crystal & space group & theory & m$_{e}$* [m₀] \\
\hline
fergusonite NbDyO$_{4}$ & - & ML-r2SCAN & 1.87 \\
InRbKSiS$_{13}$ & Fmm2 & ML-r2SCAN+rVV10 & 5.4 \\
CuBiF$_{5}$ (copper bismuth fluoride) & Ibca & ML-r2SCAN & 17.7 \\
Cs4AgI5 & I4 & ML-r2SCAN & 0.41 \\
AlBO$_{3}$ & P2$_{1}$/c & ML-r2SCAN & 0.74 \\
Ce5C2Cl9 & P-1 & ML-r2SCAN+U & 33 \\
MnCl$_{2}$·2H$_{2}$O & C2/m & ML-r2SCAN+rVV10 & 0.49 \\
La$_{2}$Cu$_{2}$O$_{5}$ (lanthanum copper oxide) & Pm & ML-r2SCAN & 2.59 \\
In$_{3}$TaGe$_{3}$Sb$_{2}$O$_{18}$ & P-3m1 & ML-r2SCAN & 0.29 \\
Ge$_{11}$H$_{11}$N$_{3}$O$_{6}$S & Cc & ML-r2SCAN+rVV10 & 2.04 \\
Mg$_{8}$Nb$_{3}$V$_{21}$O$_{32}$ (magnesium niobium vanadium oxide) & Pm-3m & ML-r2SCAN+U & 2.14 \\
K$_{3}$InO$_{3}$ (potassium indium oxide) & C2/m & ML-r2SCAN & 0.44 \\
In$_{3}$VO$_{7}$ (indium vanadium oxide) & P2$_{1}$ & ML-r2SCAN+U & 2.00 \\
C2H5N3O2 & P21 & ML-r2SCAN+rVV10 & 6.4 \\
NiCoO$_{3}$ (nickel cobalt oxide) & P-1 & ML-r2SCAN+U & 4.7 \\
Ge7H5SnNO5 & P21/c & ML-r2SCAN+rVV10 & 1.11 \\
CsTl$_{2}$AlF$_{6}$ (cesium thallium aluminum fluoride) & P1 & ML-r2SCAN & 0.83 \\
C$_{14}$H$_{20}$Bi$_{2}$O$_{2}$ & P2$_{1}$/c & ML-r2SCAN+rVV10 & 2.22 \\
Ca$_{6}$Po$_{2}$Te$_{2}$Pb$_{7}$S$_{9}$ & P-1 & ML-r2SCAN+rVV10 & 0.230 \\
CsPuBiCl6 & C2 & ML-r2SCAN+rVV10 & 15.0 \\
Ni$_{3}$Mn$_{2}$HfTeO$_{11}$ & Ccce & ML-r2SCAN+U & 2.05 \\
PrY$_{2}$H$_{22}$C$_{27}$O$_{10}$ & C2/c & ML-r2SCAN+rVV10 & 7.6 \\
Be$_{11}$Si$_{7}$O$_{22}$N$_{2}$ & R3 & ML-r2SCAN & 0.53 \\
In$_{3}$Rb$_{4}$K$_{3}$Fr$_{2}$H$_{18}$ & P-1 & ML-r2SCAN & 0.65 \\